Estimates, from a fitted model

Columns: ML-estimated ionization energy [electronvolts]; ML-estimated volume per atom [Å³]; ML-estimated highest zone-centre phonon frequency [cm⁻¹]
Cu₃AsS₃, 5.23 18.1 380
RbPt₂Se₂, 4.30 25 240
AlSb₂Se₂BrCl₄, 6.56 28 420
RhS1.8Se0.1, 5.53 15.8 420
Zn₀.₆Sn₁.₄N₂, 5.47 13.4 670
Ca₀.₄₄Sn₁.₅₆N₂, 4.70 14.2 640
AgPbSF, 5.77 19.4 300
Ir₂Se₃, 5.38 18.2 260
Ga₃Sr₆As₆Sb, 3.74 28 250
BeSiP₂, 6.04 16.5 610
H₁₈SnCBr₆N₄, 6.37 13.6 2900
CsLi2Sb, 2.77 30 350
Er₃TeBr₁₁, 7.25 33 220
Ti₁.₀₁₅S₁.₈O₀.₂ [#164], 6.33 18.5 470
AsCl₅, 8.31 29 470
ZnCdTeSe, 6.15 28 200
CoAg₆S₄, 5.18 18.8 320
GeSe₀.₂₅S₀.₇₅, 5.54 21 310